Predictions of a model fitted to DFT for possibly hypothetical materials (not first-principles results)

[ML-r2SCAN with hybrid band edges] amorphous Hf0.6Sn0.4Te2 in contact with GaN (remark: a learned potential made the glass; this method failed a lab check): conduction band offset Ec(insulator) − Ec(semiconductor) = 0.85 eV
[ML-r2SCAN with hybrid band edges] amorphous Y0.9Pr0.1O1.5 in contact with GaN (remark: a learned potential made the glass; this method failed a lab check; 4f levels left out): conduction band offset Ec(insulator) − Ec(semiconductor) = 1.36 eV
[ML-r2SCAN with hybrid band edges] amorphous Zr0.6Zn0.4O1.6 in contact with MoS2 monolayer (remark: a learned potential made the glass; this method failed a lab check): conduction band offset Ec(insulator) − Ec(semiconductor) = 2.05 eV
[ML-r2SCAN with hybrid band edges] amorphous Y0.8Zr0.2O1.6 on Si (remark: a learned potential made the glass; this method failed a lab check): conduction band offset Ec(insulator) − Ec(semiconductor) = 1.64 eV
[ML-r2SCAN with hybrid band edges] amorphous Ta0.9Sc0.1O2.4 in contact with WSe2 monolayer (remark: a learned potential made the glass; this method failed a lab check): conduction band offset Ec(insulator) − Ec(semiconductor) = 0.35 eV
[ML-r2SCAN with hybrid band edges] amorphous HoNdO3 in contact with InAlAs2 (remark: a learned potential made the glass; this method failed a lab check; 4f levels left out): conduction band offset Ec(insulator) − Ec(semiconductor) = 1.62 eV
[ML-r2SCAN with hybrid band edges] amorphous Hf0.7Ta0.3O1.56N0.39 in contact with MoS2 monolayer (remark: a learned potential made the glass; this method failed a lab check): conduction band offset Ec(insulator) − Ec(semiconductor) = 1.51 eV
[ML-r2SCAN with hybrid band edges] amorphous LaPO4 in contact with InAs (remark: a learned potential made the glass; this method failed a lab check): conduction band offset Ec(insulator) − Ec(semiconductor) = 4.62 eV
[ML-r2SCAN with hybrid band edges] amorphous Sn0.6Hf0.4O2 in contact with SiGe (remark: a learned potential made the glass; this method failed a lab check): conduction band offset Ec(insulator) − Ec(semiconductor) = -0.12 eV
[ML-r2SCAN with hybrid band edges] amorphous Hf0.8Si0.2Se2 on monolayer MoSe2 (remark: a learned potential made the glass; this method failed a lab check): conduction band offset Ec(insulator) − Ec(semiconductor) = 0.98 eV
[ML-r2SCAN with hybrid band edges] amorphous Ho0.8Ta0.2O1.7 in contact with SiGe3 (remark: a learned potential made the glass; this method failed a lab check; 4f levels left out): conduction band offset Ec(insulator) − Ec(semiconductor) = 2.28 eV
[ML-r2SCAN with hybrid band edges] amorphous Si0.7Ba0.3O1.03N0.44 in contact with GaN (remark: a learned potential made the glass; this method failed a lab check): conduction band offset Ec(insulator) − Ec(semiconductor) = 2.42 eV